These calculated values have been blurred a little, so none is exact

| formula | space group | case | theory | migration energy barrier Em parallel to the (-1 0 2) plane [eV] |
|---|---|---|---|---|
| HfO2 | P21/c | Mg migration by the interstitial mechanism, monoclinic, charge +2 | approximate r²SCAN | 2.84 |